According to ML-r²SCAN+rVV10 and r²SCAN, Rb2AgAuCl6 (I4/mmm, no. 139) has an integrated intensity of the strongest infrared absorption band of 271 km/mol.

According to ML-r²SCAN+rVV10 and r²SCAN, Ba3Sr3PbAu3Se7 (P21/c, no. 14) has an integrated intensity of the strongest infrared absorption band of 409 km/mol.

At the ML-r²SCAN+rVV10 and r²SCAN level, Mg2TiSe4 (I-4, no. 82) shows an integrated intensity of the strongest infrared absorption band of 848 km/mol.

According to ML-r²SCAN+rVV10 and r²SCAN, Cs4Y3InI14 (P-1, no. 2) has an integrated intensity of the strongest infrared absorption band of 415 km/mol.

According to ML-r²SCAN+rVV10 and r²SCAN, NaLi2TlS2 (P4/m, no. 83) has an integrated intensity of the strongest infrared absorption band of 599 km/mol.

According to ML-r²SCAN+rVV10 and PBEsol+U, AgMn2AlSe4 (I-42m) has an integrated intensity of the strongest infrared absorption band of 662 km/mol.

According to ML-DFT-r2SCAN, BaZn3O4 (Cm) has an integrated intensity of the strongest infrared absorption band of 871 km/mol.

According to ML-r²SCAN+U and HSE06, HNiF3 (Cmcm, no. 63) has an integrated intensity of the strongest infrared absorption band of 1541 km/mol.

According to ML-DFT-r2SCAN, BaPr2CoS5 (I4/mcm, no. 140) has an integrated intensity of the strongest infrared absorption band of 1018 km/mol.

According to ML-DFT-r2SCAN, Y3TmTa3HO13 (P-1, no. 2) has an integrated intensity of the strongest infrared absorption band of 2652 km/mol.

According to ML-DFT-r2SCAN, ZnSCO (R3m, no. 160) has an integrated intensity of the strongest infrared absorption band of 911 km/mol.

According to ML-r²SCAN+rVV10 and r²SCAN, SrHI (P4/nmm) has an integrated intensity of the strongest infrared absorption band of 2265 km/mol.